{"formula": "AgCo4S8", "sg": "C2/m, monoclinic", "xc": "ML-r2SCAN", "imaginary part of the relative permittivity at 633 nm": 12.4}
{"formula": "Pd2Mn3Co", "sg": "R-3m", "xc": "ML-r2SCAN", "imaginary part of the relative permittivity at 633 nm": 20.3}